formula; symmetry; functional; remark; result
amorphous P₀.₆Hf₀.₄O₂.₃; -; ML-r²SCAN with HSE06's shift; "a learned potential made the glass; this method failed a lab check"; estimated Eg (Tauc) 6.4 eV
AgIn₃P₂Se₂; P-4m2, no. 115; ML-r²SCAN and r²SCAN+rVV10; -; static k value 12
SrZr₂Al₅Zn₂Cu₁₀; R3m, no. 160; ML-r2SCAN; -; plasma frequency 3.5 eV
LaPb₃(110) (Pm-3m)/YCuO₂(10-10) (P6₃/mmc) stack; -; ML-r²SCAN+rVV10 with HSE06 band edges; this method failed a lab check; electron barrier height 1.2 eV
Fm-3m TbTe(100) on Fd-3m Si(111); -; ML-r²SCAN+rVV10; this method failed a lab check; interface separation energy 1.8 J m-2
amorphous Ge₀.₉₃Ti₀.₀₇O₂; -; ML-HSE06; a learned potential made the glass; estimated band gap Eg including band-tail states 4.9 eV
Cu₂InBSe₄; I-4, no. 82; ML-r²SCANh; -; static k value 11
Zr₂CO₆; P-1, no. 2; ML-r2SCAN; -; mh 3.0 mₑ